Estimated by a model fitted to DFT

surrogate r2SCAN+rVV10 predicts that monoclinic CuAl(001)/rhombohedral Ge4As2Te7(0001) (remark: this method failed a lab check: work of separation) has a work of separation of 1.04 J/m². surrogate r2SCAN+rVV10 gives tetragonal MnGa(001)/tetragonal MoSi2(001) a work of separation of 3.55 J/m². surrogate r2SCAN+rVV10 gives orthorhombic MoGe2(101)/cubic Ag(100) a work of separation of 2.16 J/m². surrogate r2SCAN+rVV10 predicts that cubic LiZn(100)/cubic CoSi(110) has a work of separation of 2.33 J/m². surrogate r2SCAN+rVV10 predicts that hexagonal MoC(10-10)/tetragonal AgLaOS(001) (remark: this method failed a lab check: work of separation) has a work of separation of 1.9 J/m². surrogate r2SCAN+rVV10 predicts that tetragonal MnPt(101)/tetragonal TaO2(110) has a work of separation of 1.64 J/m². surrogate r2SCAN+rVV10 gives cubic ThN(100)/cubic PtIn2(110) a work of separation of 2.02 J/m². surrogate r2SCAN+rVV10 gives cubic Cu3Au(100)/tetragonal Ba2ZrS4(001) (remark: this method failed a lab check: work of separation) a work of separation of 1.27 J/m².